Surrogate-model predictions for possibly hypothetical materials (not calculations).

crystal & space group & case & functional & remark & result \\
\hline
tetragonal PtRhTaO6 & P42nm & - & ML-r²SCAN+U and HSE06 & - & static dielectric constant 15.5 \\
hexagonal Re & P63/mmc & Si as a dilute alloying solute & ML-r2SCAN meta-GGA & - & enthalpy of solution from the pure element 0.02 eV \\
tetragonal La4Sc7As8 & I4/mmm & - & ML-DFT (PBEsol) & - & G 44.1 GPa \\
In0.8125Ga0.1875P/AlAs heterojunction, pseudomorphic on InP(001) & - & - & ML-HSE06 + SOC & this method failed a lab check & valence band lineup (In0.8125Ga0.1875P measured from AlAs) 0.00 eV \\
Zn0.25Cd0.3125Mg0.4375S/Si0.875Sn0.125 heterojunction, pseudomorphic on Ge(110) & - & - & ML-HSE06 + SOC & this method failed a lab check & conduction band lineup (Si0.875Sn0.125 measured from Zn0.25Cd0.3125Mg0.4375S) -0.21 eV \\
Rh(001)/V-ended VB2(0001) (aluminium diboride structure) & - & - & ML-r²SCAN+rVV10 & this method failed a lab check & work of separation W_sep 6.32 J m⁻² \\
monoclinic Ba2Al2Te5 & Pc & - & ML-r2SCAN meta-GGA & - & bulk modulus 24.0 GPa \\
Al & Fd-3m & dilute Rh solute & ML-r2SCAN meta-GGA & - & enthalpy of solution from the pure element -2.36 eV \\